Machine-learning estimates, not calculations

| Crystal | Case | Functional | E_bind for (P_O–K_i) (q = 0) formed from P_O (q = -1) + K_i (q = +1) (positive if bound) [eV] |
|---|---|---|---|
| monoclinic Ga2O3 | K–P defect pair (K_i–P_O) | surrogate HSE06 hybrid DFT | 0.55 |